Throughout this document, values are a machine-learned model's estimates of what the named functional would produce, not calculations or measurements. Some random noise has been added.

According to ML-DFT-HSE06, the binding energy Eb for neutral pair from neutral constituents (positive means attraction) for Nb on Hf's site next to S on O's site in monoclinic HfO2 (P21/c) equals 0.09 eV.
For Fe (110) on Pd-terminated PdCoO2 (0001) with H at 4.4 atoms per nm² where the two meet (remark: this method has passed no lab check, and failed one on pairs that react), the interfacial work of separation (both surfaces relaxed, impurity retained by the one that binds it more strongly) expected from ML-r2SCAN+rVV10 is 4.7 J m⁻².
Modelling a substitutional Cl atom next to a substitutional Bi atom in diamond-cubic Ge (No. 227) with ML-DFT-HSE06, one finds that the binding energy (positive if they attract) (between neutral defects) is 1.5 eV.
ML-DFT-r2SCAN | F at an interstitial site at the interface that SiGe3 (001) forms with amorphous Al0.7Ca0.3O1.35 (remark: an idealized interface; a learned potential made the glass) | bulk-to-interface segregation energy | -2.6 eV
This section concerns an extra Pt atom between lattice sites added to the N2V cluster in Si, whose sequential binding energy (energy with which the preformed neutral cluster holds one further neutral interstitial) in ML-DFT-HSE06 is 3.0 eV.
Property: dopant segregation energy (positive if the dopant prefers the semiconductor interior to every interface site); system: Be at a site normally held by Si at the interface of Sr on Si (111) (remark: an idealized interface); ML-DFT-r2SCAN value: -1.37 eV.
If you need the E_bind (neutral pair from neutral constituents, > 0 is attractive) for N_i–Zr_Ca in calcium fluoride (Fm-3m, #225), ML-DFT-HSE06 gives 6.2 eV.
With the ML-r2SCAN+rVV10 functional, the impurity-modified work of separation for Ir (111) on PtCoO2 (01-12) with F at 10.1 atoms per nm² trapped beneath the film (remark: this method has passed no lab check, and failed one on pairs that react) works out to 1.7 J m⁻².
Evaluating the binding energy (positive if they attract) (between neutral defects) for F on Se's site next to interstitial Nb in 2H-WSe2 (P63/mmc) with ML-DFT-HSE06 gives 2.7 eV.
The entry for S substituting for Ge placed at the GdSi-on-Ge (110) interface (remark: an idealized interface) records the ML-DFT-r2SCAN dopant segregation energy (positive if the dopant prefers the semiconductor interior to every interface site) as -5.0 eV.
